Predictions of a model fitted to DFT for known or invented materials (not first-principles results):

Q: What does ML-r2SCAN with HSE06 band edges give for a substitutional Y impurity at the Mg site (Y_Mg) in Ca4MgSi2N6 [Fddd] (remark: further charges may be stable)?
A: The (0/+) thermodynamic transition level above the valence band edge is 3.19 eV.

Task: estimate the ML-DFT (PBEsol) result for Mn4Co7Ge8Rh21 [R-3m].
Answer: room-temperature resistivity 20.2 μΩ·cm

Q: What does ML-DFT (r2SCAN) give for amorphous Si16Ge12Te72 (remark: a learned potential made the glass)?
A: The ε(0) is 17.7.

Q: What does ML-DFT (r2SCAN) give for GdAgTi2O6(100) [C2/c]?
A: The ionization potential is 5.92 eV.

Task: estimate the ML-r2SCAN+rVV10 result for glassy Sn0.48Si0.4Zn0.12O1.88 (remark: a learned potential made the glass).
Answer: ΔE_form -2.18 eV per atom

Task: estimate the ML-r2SCAN with HSE06 band edges result for antisite F on the Mg sublattice (F_Mg) in Na2MgGaF7 weberite (remark: further charges may be stable).
Answer: (-/0) thermodynamic transition level above the valence band edge 2.84 eV

Q: What does ML-r2SCAN+rVV10 give for orthorhombic Si2CN4 (100)/hexagonal HfB2 (10-11), lattice match 3 (remark: this method failed a lab check)?
A: The work per unit area to separate the interface into two free surfaces is 2.07 J m⁻².

Q: What does ML-r2SCAN+rVV10 give for amorphous As24Te55Se21 (remark: a learned potential made the glass)?
A: The mass density (ρ) is 5.26 g cm⁻³.

Q: What does ML-DFT (r2SCAN) give for melt-quenched amorphous W0.74Fe0.15B0.11 (remark: a learned potential made the glass)?
A: The ΔE_form is 0.30 eV per atom.

Q: What does ML-r2SCAN on a learned potential's paths give for C vacancy hopping in Hf3Ti3Nb9RhC16 [I4/mmm] (path: the easiest)?
A: The activation barrier for hopping is 2.87 eV.

Q: What does ML-r2SCAN+rVV10 give for Cmcm HfGe2(010) on Fm-3m MgO(100), fit 2 (remark: this method failed a lab check)?
A: The work per unit area to separate the interface into two free surfaces is 0.79 J m⁻².

Task: estimate the ML-r2SCAN+rVV10 result for SrCa7TeS7 [P2_12_12_1] (remark: without LO-TO splitting).
Answer: highest Γ-point phonon frequency 306 1/cm

Q: What does ML-r2SCAN+rVV10 give for glassy Hf0.72Mg0.12Si0.11Al0.05O1.86 (remark: a learned potential made the glass)?
A: The mass density (ρ) is 7.94 g cm⁻³.

Q: What does ML-hybrid DFT (HSE06) give for FeP4O11(001) [P2_1/c] (from the bulk band edges)?
A: The ionization potential is 7.22 eV.

Task: estimate the ML-r2SCAN+rVV10 result for glassy La0.84Si0.16O1.58 (remark: a learned potential made the glass).
Answer: ΔE_form -3.62 eV per atom

Q: What does ML-DFT (r2SCAN) give for Sr4In3Tl [I4/mmm]?
A: The room-temperature resistivity is 31.7 μΩ·cm.

Q: What does ML-r2SCAN with HSE06's shift give for glassy Zr0.3Hf0.28Ti0.21Si0.21O2 (remark: a learned potential made the glass; this method failed a lab check)?
A: The predicted optical band gap (Tauc) is 4.46 eV.

Task: estimate the ML-DFT (r2SCAN) result for Na6CoTe4 [P6_3mc].
Answer: effective mass of electrons 9.5 mₑ

Q: What does ML-HSE06 with spin–orbit coupling give for In0.4375Al0.25Ga0.3125As0.375P0.625/Zn0.4375Cd0.5625S on GaAs(001) (remark: this method failed a lab check)?
A: The valence band offset (first layer relative to the second layer) is 1.13 eV.

Task: estimate the ML-DFT (r2SCAN) result for the (22-1) surface of KCoS2 [C2/c].
Answer: ionization potential 4.46 eV

Q: What does ML-r2SCAN+rVV10 give for Fm-3m CaO(100) on Fm-3m KF(100) (remark: this method failed a lab check)?
A: The work per unit area to separate the interface into two free surfaces is 0.34 J m⁻².

Task: estimate the ML-DFT (r2SCAN) result for Nb2Pd3Pt4 [C2/m].
Answer: heat of formation -0.57 eV per atom

Task: estimate the ML-r2SCAN+rVV10 with HSE06 band edges result for Pt (111)/orthorhombic perovskite-structured CaZrO3 (001).
Answer: n-type Schottky barrier 2.64 eV

Task: estimate the ML-HSE06 with spin–orbit coupling result for the In0.75Ga0.25As–In0.3125Al0.6875As0.5625Sb0.4375 heterointerface (substrate: In0.5Al0.5As(001)) (remark: this method failed a lab check).
Answer: valence band offset (first layer relative to the second layer) -0.12 eV